Estimated by a model fitted to DFT

Compound	Theory	Remark	Result
Pd(111) on IrO2(100) (rutile structure)	ML-estimated r2SCAN+rVV10	this method has passed no lab check, and failed one on pairs that react	interface separation energy 2.36 J m⁻²
IrO2(100) on top of VP(10-10)	ML-estimated r2SCAN+rVV10	-	work of separation per unit area 3.35 J m⁻²
Ir(001) on Sb2O3(100) (valentinite structure)	ML-estimated r2SCAN+rVV10	this method failed a lab check: a work of adhesion's change between two substrates	interface separation energy 1.04 J m⁻²
SnO2(100) on top of LaScO3(001)	ML-estimated r2SCAN+rVV10	-	work of separation per unit area 2.85 J m⁻²
Y3Ge5(010) on top of AlN(11-20)	ML-estimated r2SCAN+rVV10	this method failed a lab check: work of separation	work of separation per unit area 1.44 J m⁻²
Im-3m Nb(111) on I41/amd YSi2(001)	ML-estimated r2SCAN+rVV10	-	work of separation per unit area 4.09 J m⁻²
SrSnO3(010) on top of AlAs(100)	ML-estimated r2SCAN+rVV10	-	work of separation per unit area 2.44 J m⁻²
Pm-3n V3Sn(100) on P3121 GaAsO4(01-12)	ML-estimated r2SCAN+rVV10	this method failed a lab check: work of separation	work of separation per unit area 2.03 J m⁻²
SnO2(101) on top of K2SiF6(111)	ML-estimated r2SCAN+rVV10	-	work of separation per unit area 0.4 J m⁻²
P-3m1 PtTe2(0001) on R-3 ScCl3(0001)	ML-estimated r2SCAN+rVV10	this method failed a lab check: work of separation	work of separation per unit area 0.19 J m⁻²
Ta2C(0001) on top of Ti3Al(0001)	ML-estimated r2SCAN+rVV10	-	work of separation per unit area 4.8 J m⁻²
I4/m Nb21S8(110) on I4/mmm In(101)	ML-estimated r2SCAN+rVV10	-	work of separation per unit area 2.95 J m⁻²
TaAs(001) on top of ZnO(11-20)	ML-estimated r2SCAN+rVV10	this method failed a lab check: work of separation	work of separation per unit area 2.83 J m⁻²
MoO3(100) on top of ZnSb(100)	ML-estimated r2SCAN+rVV10	-	work of separation per unit area 0.35 J m⁻²
P-6m2 WN(10-10) on P6422 TaSi2(0001)	ML-estimated r2SCAN+rVV10	-	work of separation per unit area 2.41 J m⁻²
Mg(0001)–Y2SiO5(001) interface	ML-estimated r2SCAN+rVV10	this method failed a lab check: a work of adhesion's change between two substrates	interface separation energy 0.8 J m⁻²
ScNi2(111) on top of GaS(0001)	ML-estimated r2SCAN+rVV10	this method failed a lab check: work of separation	work of separation per unit area 1.37 J m⁻²
CaAg(001) on top of Ta2B(001)	ML-estimated r2SCAN+rVV10	-	work of separation per unit area 2.32 J m⁻²
In(001) on top of Rh(100)	ML-estimated r2SCAN+rVV10	-	work of separation per unit area 3.4 J m⁻²
InBi(102) on top of Mg(0001)	ML-estimated r2SCAN+rVV10	-	work of separation per unit area 0.81 J m⁻²
cubic CdSe(110) on top of Mg2Si(110)	ML-estimated r2SCAN+rVV10	-	work of separation per unit area 1.43 J m⁻²
Y2C(10-14) on top of CuAl2(211)	ML-estimated r2SCAN+rVV10	-	work of separation per unit area 2.51 J m⁻²
P3121 AlPO4(10-10) on I4122 CdAs2(110)	ML-estimated r2SCAN+rVV10	-	work of separation per unit area 0.64 J m⁻²
Ta2C(01-11) on top of AuZn(100)	ML-estimated r2SCAN+rVV10	-	work of separation per unit area 3.1 J m⁻²